Rough figures, taken from calculations and perturbed at random

Q: What does approximate HSE06 hybrid DFT give for the silicon-calcium pair (SiAl–CaAl) in AlN?
A: The trap level E_t − E_v (+1/0) is 0.58 eV.

Task: estimate the approximate HSE06 hybrid DFT result for S on O's site in monoclinic HfO2 (P21/c) (remark: the host may rearrange around S_O(+6); S_O(+6) may not be converged).
Answer: trap level E_t − E_v (+6/+4) 0.98 eV

Task: estimate the approximate HSE06 hybrid DFT result for the copper-germanium pair (Cuᵢ–Ge_Si) in quartz (SiO₂) (P3₂21) (remark: the host may rearrange around Ge_Si–Cu_i(-1)).
Answer: trap level E_t − E_v (+1/−1) 4.92 eV

Task: estimate the approximate HSE06 hybrid DFT result for the vacancy-germanium pair (VO–GeZr) in monoclinic ZrO₂.
Answer: acceptor ionization energy (0/−1) 4.68 eV